Surrogate-model predictions

With ML-predicted r2SCAN+rVV10, we obtain for Sr (001) bonded to rock salt-type ZrN (001) (remark: this method has passed no lab check, and failed one on pairs that react) a work of separation of 0.9 J/m². Calculations on a LiZn (110)/Y$_{3}$TaO$_{7}$ (100) junction with ML-predicted r2SCAN+rVV10 (remark: this method failed a lab check: work of separation) yield a work of separation of 1.4 J/m². Calculations on a β-MoTe$_{2}$ (001)/V$_{2}$O$_{5}$ (001) junction with ML-predicted r2SCAN+rVV10 (remark: this method failed a lab check: work of separation) yield a work of separation of 0.3 J/m². With ML-predicted r2SCAN+rVV10, we obtain for a CrB$_{4}$ (001)/MnPt (101) junction a work of separation of 3.8 J/m². Calculations on Al (001) bonded to wolframite-type InTaO$_{4}$ ($\bar{1}$11) with ML-predicted r2SCAN+rVV10 (remark: this method failed a lab check: a work of adhesion's change between two substrates) yield a work of separation of 1.5 J/m². With ML-predicted r2SCAN+rVV10, we obtain for Tl(0001) on Ca-ended CaSnO3(010) (orthorhombic perovskite structure) (remark: this method failed a lab check: a work of adhesion's change between two substrates) a work of separation of 0.6 J/m². With ML-predicted r2SCAN+rVV10, we obtain for a MoC (10$\bar{1}$0)/Pb (111) junction a work of separation of 1.8 J/m². Calculations on Pmn21 Cu2MgSiSe4(010) on Pnnm CaCl2(010) with ML-predicted r2SCAN+rVV10 yield a work of separation of 0.4 J/m². With ML-predicted r2SCAN+rVV10, we obtain for a K (110)/TaN (10$\bar{1}$1) [P$\bar{6}$m2] junction a work of separation of 1 J/m². With ML-predicted r2SCAN+rVV10, we obtain for P63/mcm Hf5Al3N(0001) on F-43m InP(111)B (remark: this method failed a lab check: work of separation) a work of separation of 2.8 J/m². Calculations on a LaTaO$_{4}$ (100)/NaLuS$_{2}$ (10$\bar{1}$4) junction with ML-predicted r2SCAN+rVV10 yield a work of separation of 1.2 J/m². With ML-predicted r2SCAN+rVV10, we obtain for an Y$_{5}$Ge$_{3}$ (0001)/AlSb (111)B junction (remark: this method failed a lab check: work of separation) a work of separation of 2 J/m².